Properties predicted by machine learning for known or invented materials (not first-principles results):

When triclinic MnAlTiO5 in P-1, no. 2 is calculated with ML-r2SCAN+U, the formation energy per atom is -2.90 eV atom⁻¹.
When As/Rh site exchange in tetragonal InRh2As2 in I4/mmm, no. 139 (charge: 0) is calculated with ML-r2SCAN, the ΔE for site exchange of a nearby atom pair is 2.22 eV.
We ran ML-r2SCAN on hexagonal Hf3Nb2Si3 in P6_3/mcm, no. 193 and found that its predicted band gap is 0.00 eV.
We ran ML-r2SCAN on cubic Ca3GaC in Pm-3m, no. 221 and found that its formation energy per atom is -0.18 eV atom⁻¹.
When the (10-10) surface of hexagonal nickel(II) orthosilicate in P6_3mc, no. 186 (from the bulk band edges) is calculated with ML-r2SCAN, the IP is 6.15 eV.
When the (11-23) surface of rhombohedral Mn2Co4AuSn in R-3m, no. 166 is calculated with ML-r2SCAN, the specific surface energy is 1.77 J m-2.
When Pr2O2Se(0001) with a KCuO2(110) overlayer is calculated with ML-r2SCAN+rVV10 with HSE06 band edges (remark: 4f levels left out), the valence-band offset (film minus the substrate) is -1.85 eV.
When the (01-1) surface of Ca20Mg3NiO24 in P-1 is calculated with ML-r2SCAN+U+rVV10, the IP is 4.09 eV.
When orthorhombic MgCa3As3 in Imm2, no. 44 is calculated with ML-r2SCAN, the shear elastic modulus is 26.7 GPa.
When trigonal HfNb3Zn8 in P3m1, no. 156 is calculated with ML-PBEsol, the resistivity ρ at 300 K is 60 micro-ohm cm.
When MgBrCl in Pnma is calculated with ML-HSE06, the ε_inf is 3.05.
We ran ML-r2SCAN with HSE06 band edges on a ZrBi/Si(110) stack, with interfacial H (remark: this method failed a lab check) and found that its n-type Schottky barrier height is 0.32 eV.